Estimated by a model fitted to DFT

fluorite calcium fluoride, aluminum–sodium defect pair (Al(Ca)–Na(Ca))
functional: ML-DFT-HSE06
remark: shallow levels aren't counted
(0/−2) thermodynamic transition level above the valence band edge: 8.98 eV

m-hafnium oxide, nitrogen–selenium defect pair (N(O)–Se(O))
functional: ML-predicted DFT-HSE06
remark: shallow levels aren't counted
(+5/+3) thermodynamic transition level above the valence band edge: 1.17 eV

4H-silicon carbide, tellurium–nickel defect pair (Te(C)–Niᵢ)
functional: surrogate DFT-HSE06
remark: shallow levels aren't counted
(+2/+1) thermodynamic transition level above the valence band edge: 1.89 eV

β-Ga2O3 in C2/m, C on Ga's site next to Hf on Ga's site
functional: ML-predicted DFT-HSE06
remark: shallow levels aren't counted
(+3/+2) thermodynamic transition level above the valence band edge: 0.06 eV

zinc blende ZnTe, calcium–fluorine defect pair (Ca(Zn)–Fᵢ)
functional: ML-estimated DFT-HSE06
remark: shallow levels aren't counted
(0/−1) thermodynamic transition level above the valence band edge: 0.19 eV

monoclinic zirconia in P2₁/c, phosphorus–strontium defect pair (P(O)–Sr(Zr))
functional: surrogate DFT-HSE06
remark: shallow levels aren't counted
(+5/+3) thermodynamic transition level above the valence band edge: 1.58 eV

wurtzite AlN in P63mc, I on N's site next to Sn on Al's site
functional: ML-DFT-HSE06
remark: shallow levels aren't counted
(+1/0) thermodynamic transition level above the valence band edge: 4.71 eV

sinoite (disilicon dinitride oxide), boron–phosphorus defect pair (B(Si)–P(N))
functional: ML-estimated DFT-HSE06
remark: shallow levels aren't counted
(+3/+2) thermodynamic transition level above the valence band edge: 0.53 eV

alpha-quartz SiO2 in P3221, C on O's site next to Zn on Si's site
functional: surrogate DFT-HSE06
remark: shallow levels aren't counted
(−2/−3) thermodynamic transition level above the valence band edge: 6.63 eV

rhombohedral lanthanum aluminate, boron–sulfur defect pair (B(La)–S(O))
functional: ML-DFT-HSE06
remark: shallow levels aren't counted
(+4/+2) thermodynamic transition level above the valence band edge: 1.56 eV

diamond cubic Si in Fd-3m, Bi on Si's site next to interstitial Na
functional: ML-DFT-HSE06
remark: shallow levels aren't counted
(+2/+1) thermodynamic transition level above the valence band edge: 0.78 eV

zinc blende gallium arsenide in F4̄3m, boron substitutional on gallium neighboring vanadium at an interstitial site
functional: ML-predicted DFT-HSE06
remark: shallow levels aren't counted
(+1/0) thermodynamic transition level above the valence band edge: 1.08 eV

c-indium oxide, molybdenum–yttrium defect pair (Mo(In)–Y(In))
functional: estimated DFT-HSE06
remark: shallow levels aren't counted
(+3/+2) thermodynamic transition level above the valence band edge: 1.63 eV

anatase (titanium dioxide), carbon–indium defect pair (C(O)–In(Ti))
functional: ML-estimated DFT-HSE06
remark: shallow levels aren't counted
(+3/+1) thermodynamic transition level above the valence band edge: 3.21 eV

zinc blende ZnSe, iron–lithium defect pair (Fe(Zn)–Li(Zn))
functional: surrogate DFT-HSE06
remark: shallow levels aren't counted
(+1/0) thermodynamic transition level above the valence band edge: 0.01 eV

alpha-tin monoxide in P4/nmm, aluminum–zirconium defect pair (Al(Sn)–Zr(Sn))
functional: estimated DFT-HSE06
remark: shallow levels aren't counted
(+1/0) thermodynamic transition level above the valence band edge: 0.27 eV

2H-MoS2 in P63/mmc, Cl on S's site next to interstitial C
functional: ML-estimated DFT-HSE06
remark: shallow levels aren't counted
(+1/0) thermodynamic transition level above the valence band edge: 0.67 eV

hexagonal gallium nitride, arsenic–nickel defect pair (As(N)–Niᵢ)
functional: ML-DFT-HSE06
remark: shallow levels aren't counted
(+2/+1) thermodynamic transition level above the valence band edge: 0.91 eV

diamond (carbon), palladium–silicon defect pair (Pd(C)–Si(C))
functional: ML-predicted DFT-HSE06
remark: shallow levels aren't counted
(0/−1) thermodynamic transition level above the valence band edge: 3 eV

h-boron nitride in P6₃/mmc, arsenic–oxygen defect pair (As(B)–O(N))
functional: estimated DFT-HSE06
remark: shallow levels aren't counted
(+1/−1) thermodynamic transition level above the valence band edge: 3.55 eV

2H-tungsten disulfide, indium–lanthanum defect pair (In(W)–La(W))
functional: ML-DFT-HSE06
remark: shallow levels aren't counted
(0/−1) thermodynamic transition level above the valence band edge: 0.29 eV

rock salt magnesium oxide, nitrogen–nickel defect pair (Nᵢ–Niᵢ)
functional: surrogate DFT-HSE06
remark: shallow levels aren't counted
(+2/+1) thermodynamic transition level above the valence band edge: 1.9 eV

β-silicon nitride, calcium–silicon defect pair (Ca(Si)–Si(N))
functional: surrogate DFT-HSE06
remark: shallow levels aren't counted
(0/−1) thermodynamic transition level above the valence band edge: 2.97 eV

wurtzite BeO in P63mc, Li on Be's site next to interstitial K
functional: ML-estimated DFT-HSE06
remark: shallow levels aren't counted
(+1/0) thermodynamic transition level above the valence band edge: 0.38 eV

zircon-type ZrSiO₄, vacancy–copper defect pair (V(Si)–Cuᵢ)
functional: surrogate DFT-HSE06
remark: shallow levels aren't counted
(+2/+1) thermodynamic transition level above the valence band edge: 0.92 eV

cubic aluminum arsenide, carbon–copper defect pair (Cᵢ–Cuᵢ)
functional: ML-estimated DFT-HSE06
remark: shallow levels aren't counted
(+1/0) thermodynamic transition level above the valence band edge: 0.99 eV

cuprite (cuprous oxide), beryllium–cobalt defect pair (Be(Cu)–Coᵢ)
functional: surrogate DFT-HSE06
remark: shallow levels aren't counted
(+1/0) thermodynamic transition level above the valence band edge: 1.22 eV

zinc blende gallium phosphide, chlorine–strontium defect pair (Cl(P)–Sr(Ga))
functional: ML-DFT-HSE06
remark: shallow levels aren't counted
(0/−1) thermodynamic transition level above the valence band edge: 1.9 eV

corundum (alumina), boron–chlorine defect pair (B(Al)–Cl(O))
functional: surrogate DFT-HSE06
remark: shallow levels aren't counted
(−1/−3) thermodynamic transition level above the valence band edge: 7.86 eV

monoclinic ordered Hf₀.₅Zr₀.₅O₂ in Pc, cadmium–manganese defect pair (Cd(Zr)–Mn(Zr)), modeled as an ordered alloy
functional: ML-estimated DFT-HSE06
remark: shallow levels aren't counted
(−1/−2) thermodynamic transition level above the valence band edge: 1.57 eV

diamond-cubic Ge in Fd-3m, Te on Ge's site next to interstitial C
functional: ML-estimated DFT-HSE06
remark: shallow levels aren't counted
(+1/0) thermodynamic transition level above the valence band edge: 0.47 eV

zinc blende ZnS in F4̄3m, chlorine–tantalum defect pair (Cl(S)–Ta(Zn))
functional: ML-predicted DFT-HSE06
remark: shallow levels aren't counted
(+1/0) thermodynamic transition level above the valence band edge: 2.45 eV